Output of a DFT surrogate for materials that may not exist (not calculations).

We ran ML-r2SCAN on K2Ac2Hf3O10 (I4/mmm) and found that its hole mass is 3.8 m_e.
When triclinic C2CoNiO6 (P-1) is calculated with ML-r2SCAN+U, the hole mass is 7.4 m_e.
When orthorhombic PaRb3Te4 (Cmmm) is calculated with ML-r2SCAN+rVV10, the hole mass is 1.19 m_e.
We ran ML-r2SCAN on orthorhombic AlAs2Li3 (Ibam) and found that its hole mass is 0.62 m_e.
When orthorhombic La2O22V6W (Pccm) is calculated with ML-r2SCAN, the hole mass is 11.5 m_e.
We ran ML-r2SCAN on PtThTe2 (P3m1) and found that its hole mass is 0.80 m_e.
We ran ML-r2SCAN+rVV10 on monoclinic C6F4LiNSe3 (C2/c) and found that its hole mass is 2.63 m_e.
We ran ML-r2SCAN on trigonal BaO6V2W (P3m1) and found that its hole mass is 4.9 m_e.
When triclinic VC5NH5Cl3 (P-1) is calculated with ML-r2SCAN+rVV10, the hole mass is 12.1 m_e.
When Sr4SnI4 (C2/m) is calculated with ML-r2SCAN+rVV10, the hole mass is 0.66 m_e.
We ran ML-r2SCAN+rVV10 on Rb3AgCu2Cl8 (C2/m) and found that its hole mass is 2.27 m_e.
We ran ML-r2SCAN+rVV10 on orthorhombic BiFe3O6 (Pbcm) and found that its hole mass is 2.68 m_e.
When trigonal Br12Mg2Rb2ScY (P-31c) is calculated with ML-r2SCAN+rVV10, the hole mass is 7.4 m_e.
When triclinic Li7NbO6 (P1) is calculated with ML-r2SCAN+rVV10, the hole mass is 3.4 m_e.
We ran ML-r2SCAN+rVV10 on monoclinic ClLaS (P21/c) and found that its hole mass is 1.31 m_e.
When orthorhombic Mg3Nb2O8 (Cmce) is calculated with ML-r2SCAN+U, the hole mass is 4.0 m_e.
We ran ML-r2SCAN+rVV10 on monoclinic C6H4BrNO2Pb (C2/c) and found that its hole mass is 3.8 m_e.
We ran ML-r2SCAN on LuSb2O4Br (P4/mmm) and found that its hole mass is 0.71 m_e.
We ran ML-r2SCAN+rVV10 on RbTl2SbCl6 (R3) and found that its hole mass is 4.9 m_e.
When rhombohedral Ba2La2O12W2Zn (R-3) is calculated with ML-r2SCAN+rVV10, the hole mass is 3.9 m_e.
We ran ML-r2SCAN+rVV10 on monoclinic Ba4Cs3K3O12Ta2 (C2/m) and found that its hole mass is 4.6 m_e.
When BaSr2GeI2 (P-421c) is calculated with ML-r2SCAN+rVV10, the hole mass is 1.72 m_e.
When triclinic BeGaS4Sc (P1) is calculated with ML-r2SCAN, the hole mass is 0.91 m_e.
When tetragonal Be3Ca2I20Sm6 (I4/mmm) is calculated with ML-r2SCAN, the hole mass is 4.9 m_e.
When orthorhombic Cu3O6Pd2Pt (Pmna) is calculated with ML-r2SCAN, the hole mass is 2.36 m_e.
When monoclinic Br8Fe2KPd (Cm) is calculated with ML-r2SCAN+U+rVV10, the hole mass is 3.9 m_e.
We ran ML-r2SCAN+U on ErVO3 (Pnma) and found that its hole mass is 6.0 m_e.
We ran ML-r2SCAN+rVV10 on triclinic Cs4H6O2Se4Sn7 (P-1) and found that its hole mass is 1.44 m_e.
We ran ML-r2SCAN+rVV10 on orthorhombic K3S4V (Pnma) and found that its hole mass is 2.48 m_e.
We ran ML-r2SCAN+rVV10 on hexagonal PuS4Sn (P63mc) and found that its hole mass is 1.73 m_e.
When triclinic CsCu2H3C24N12O6 (P-1) is calculated with ML-r2SCAN+rVV10, the hole mass is 7.7 m_e.
We ran ML-r2SCAN on triclinic Nb3O24PaY10 (P-1) and found that its hole mass is 10.7 m_e.